Estimated by a model fitted to DFT

estimated HSE06 predicts that Li on Al's site next to Li on Al's site in alpha-Al2O3 (R-3c) (remark: shallow levels aren't counted) has a double acceptor level (2-/-) above E_v of 1.78 eV. ML-HSE06 gives the complex formed by sulfur substituting for silicon and scandium substituting for carbon in 4H-SiC (remark: shallow levels aren't counted) an acceptor level (-/0) above E_v of 2.73 eV. ML-estimated HSE06 gives the complex formed by gallium substituting for aluminum and tungsten substituting for aluminum in 2H-AlN (remark: shallow levels aren't counted) a double donor level (+/2+) above E_v of 2.5 eV. ML-estimated HSE06 predicts that Sc on Hf's site next to Si on Hf's site in monoclinic HfO2 (P21/c) (remark: shallow levels aren't counted) has a double donor level (+/2+) above E_v of 0.26 eV. surrogate HSE06 predicts that W on Ge's site next to interstitial Ni in rutile GeO2 (P42/mnm) (remark: shallow levels aren't counted) has a triple donor level (2+/3+) above E_v of 1.75 eV. ML-estimated HSE06 gives As on O's site next to interstitial F in alpha-quartz SiO2 (P3221) (remark: shallow levels aren't counted) a triple donor level (2+/3+) above E_v of 0.23 eV. ML-predicted HSE06 gives Li on Ga's site next to Si on Ga's site in InGaZnO4 (P2/m) (an ordered alloy) (remark: shallow levels aren't counted) a donor level (0/+) above E_v of 0.48 eV. ML-estimated HSE06 gives Be on Zr's site next to interstitial O in monoclinic ZrO2 (P21/c) (remark: shallow levels aren't counted) a transition level (4-/2-) above E_v of 2.97 eV. ML-estimated HSE06 gives the complex formed by hafnium substituting for gallium and tungsten substituting for gallium in hexagonal GaN (remark: shallow levels aren't counted) a donor level (0/+) above E_v of 3.07 eV. ML-estimated HSE06 gives P on Si's site next to interstitial Cr in β-Si3N4 (P63/m) (remark: shallow levels aren't counted) a double acceptor level (2-/-) above E_v of 4.96 eV.